Surrogate-model predictions for known or invented materials (not first-principles results).

Task: estimate the ML-DFT-r2SCAN result for Pd5Au in Cmmm.
Answer: lightness in the CIE L*a*b* color space 86.0

Task: estimate the ML-DFT-r2SCAN result for magnesium copper arsenide (MgCu3As2) in C2/m, monoclinic.
Answer: lightness in the CIE L*a*b* color space 73.2

Task: estimate the ML-DFT-r2SCAN result for Se2MgAg4Ga3 in P-4m2, tetragonal.
Answer: lightness in the CIE L*a*b* color space 77.9

Q: What does ML-DFT-r2SCAN give for yttrium tin arsenide (Y10Sn3As3) in P-62m, hexagonal?
A: The lightness in the CIE L*a*b* color space is 71.5.

Task: estimate the ML-DFT-r2SCAN result for MgGa7Bi2P2 in I4/mmm.
Answer: lightness in the CIE L*a*b* color space 85.3

Task: estimate the ML-DFT-r2SCAN result for LiPd2Al in I4/mmm.
Answer: lightness in the CIE L*a*b* color space 82.5

Q: What does ML-DFT-r2SCAN give for Ge4Al2Sn in P63mc, hexagonal?
A: The lightness in the CIE L*a*b* color space is 74.7.

Q: What does ML-DFT-r2SCAN give for magnesium palladium iridium oxide (MgPdIr2O6) in Cmmm, orthorhombic?
A: The lightness in the CIE L*a*b* color space is 53.4.

Task: estimate the ML-DFT-r2SCAN result for molybdenum chromium telluride (MoCrTe) in I4mm, tetragonal.
Answer: lightness in the CIE L*a*b* color space 78.2

Q: What does ML-DFT-r2SCAN give for La4InPdPt4W2 in Pmc21?
A: The lightness in the CIE L*a*b* color space is 76.6.

Task: estimate the ML-DFT-r2SCAN result for the Ba-Rh-Zn compound Ba2RhZn3 in Fmmm, orthorhombic.
Answer: lightness in the CIE L*a*b* color space 79.1

Q: What does ML-DFT-r2SCAN give for In3Sn2 in R-3m?
A: The lightness in the CIE L*a*b* color space is 95.6.

Task: estimate the ML-DFT-r2SCAN result for the Ta-V-Mo compound TaVMo in P4/nmm, tetragonal.
Answer: lightness in the CIE L*a*b* color space 80.9

Q: What does ML-DFT-r2SCAN give for V4Cr7SiCN8 in P4mm, tetragonal?
A: The lightness in the CIE L*a*b* color space is 75.8.

Q: What does ML-DFT-r2SCAN give for Y2Ni4GeSb3 in P-4m2?
A: The lightness in the CIE L*a*b* color space is 74.5.

Q: What does ML-DFT-r2SCAN give for MnNiAs4 in P2/m?
A: The lightness in the CIE L*a*b* color space is 79.5.